# Machine-learning estimates for real and hypothetical materials

ML-HSE06 + SOC run on In0.1875Al0.6875Ga0.125As–In0.125Ga0.875As0.6875Sb0.3125 heterointerface, (001) orientation, at the in-plane lattice constant of GaAs (remark: this method failed a lab check) finished: hole barrier from In0.1875Al0.6875Ga0.125As into In0.125Ga0.875As0.6875Sb0.3125 = -0.85 eV
ML-r2SCAN run on reedmergnerite (NaSi3BO8) finished: m_e* = 0.52 m_0
ML-r2SCAN run on Ti3LaN4 [#65], (201)-oriented surface finished: energy of adsorption of CO (r²SCAN meta-GGA) = -1.23 eV
an ML model of a learned potential run on a-Sr23.5Si14.8Ta5.2O37.3N19.2 finished: specific mass = 4.48 g/cm³
ML-r2SCANh run on Al8Ga7Ag16SbS32 [#82] finished: heat of formation = -0.76 eV/atom
ML-HSE06 run on Sr2NO6H3 [#189], C incorporated on the O sublattice (remark: further charges may be stable) finished: ε(0/-1) − E_v = 3.68 eV
ML-r2SCAN+rVV10 run on PtGa6Al2Se8S [#1] finished: average LTC at 300 K excluding isotope scattering, from r2SCAN Boltzmann transport calculations = 5.6 W/(m·K)
ML-r2SCAN run on Sc6MgTe2 [#189] finished: bare plasma frequency ω_pl = 1.95 eV
ML-r2SCAN run on SnCd11Hg6Te6S12 [#1] finished: optical dielectric constant calculated with r2SCAN = 7.86
ML-r2SCAN run on ZrRe3Ge2 [P63/mmc] finished: heat of formation = -0.17 eV/atom
ML-r2SCAN+rVV10 run on InSiSe2 [#160] finished: shear modulus G = 14.5 GPa
ML-r2SCAN run on RbK2RhH6 [Fm-3m], (111) surface, from the bulk band edges finished: IP = 3.60 eV
ML-r2SCAN+rVV10 run on Ba5SbN5 [#12] finished: B_0 = 54 GPa
ML-r2SCAN+rVV10 run on PdSnCsCl8 [#1] finished: effective hole mass = 11.6 m_0
ML-r2SCAN+D3 run on amorphous Ge24Si13Se63 (remark: a learned potential made the glass) finished: energy of formation per atom = -0.26 eV/atom
ML-r2SCAN with HSE06's shift run on amorphous Y53La27Zr20 oxide (remark: a learned potential made the glass; this method failed a lab check) finished: predicted band gap energy by the Tauc method = 5.23 eV
ML-r2SCAN run on CaMgGaAs2Rh [#139] finished: predicted bandgap = 0.00 eV
ML-r2SCAN run on Sc3Al8Ga4Co3 [Pmma] finished: B_0 = 113 GPa
ML-r2SCAN run on MnBaS3 [#185], (21-30)-oriented surface finished: IP = 4.31 eV
ML-r2SCAN on a learned potential's paths run on IrTi3 [#223], Ti vacancy hopping, path: the easiest finished: E_m = 0.40 eV
ML-HSE06 + SOC run on InAs/In0.8125Ga0.1875As0.625P0.375 on InP(110) (remark: this method failed a lab check) finished: electron barrier from InAs into In0.8125Ga0.1875As0.625P0.375 = 0.16 eV
ML-r2SCAN run on BaRhCd2 [Cmcm], (130) surface finished: surface formation energy = 0.68 J/m²
ML-r2SCAN+rVV10 run on amorphous As37Sb40Te23 (remark: a learned potential made the glass) finished: Young's modulus = 27.7 GPa
ML-r2SCAN run on Na2MgS2 [#164] finished: optical dielectric constant calculated with r2SCAN = 3.83